At the ML-HSE06 with spin–orbit coupling level, an AlAs₁₋ₓSbₓ (x = 0.4375)/In₀.₆₈₇₅Ga₀.₃₁₂₅As₀.₄₃₇₅Sb₀.₅₆₂₅ heterostructure grown on GaSb(001) (remark: this method failed a lab check) shows a valence band offset Ev(first layer) − Ev(second layer) of -0.46 eV. According to ML-r2SCAN meta-GGA, CaAgCuCl₄ (P4₁22) has a K0 of 36.9 GPa. At the ML-r2SCAN+rVV10 level, the CuZnGaS₃(100) surface (I2₁2₁2₁) (from the bulk band edges) shows an ionization potential (IP) of 5.33 eV. At the ML-r2SCAN+rVV10 level, Sc (0001) on an olivine-type Mg₂SiO₄ (100) substrate (remark: this method failed a lab check) shows a separation work of 1.48 J/m2.